Machine-learning estimates for materials that may not exist.

Ca6NbO8 in Fm-3m | ML-DFT-r2SCAN | m_h* 4 m0
rhombohedral BaSnF6 (01-12) deposited on rhombohedral La2GeI2 (0001) | ML-r2SCAN+rVV10 with HSE06 band edges | barrier height for holes going from BaSnF6 to La2GeI2 -5.8 eV